Estimates, from a fitted model

# ML-estimated enthalpy of formation ΔH_f [eV/atom]
AsCaNa (Pnma), -1.02
K2MnBr4, -1.72
Co22La3, -0.05
BiS0.89Se0.11I, -0.40
I6Pr2Se3Tl6, -1.02
Gd0.9Ho0.1CoO2.968, -2.62
PdY, -0.86
BCs5H8, -0.35